Surrogate-model predictions

## diamond, nearest-neighbor pair of an extra, interstitial manganese atom and aluminum at a carbon site
surrogate HSE06 results
binding energy of the pair in charge state +2: 2.46 eV

## α-Al2O3, Se substituting for O next to an extra, interstitial Na atom
ML-predicted HSE06 results
charge-conserving binding energy for Se_O(+3) + Na_i(+1) → Se_O–Na_i(+4): -0.82 eV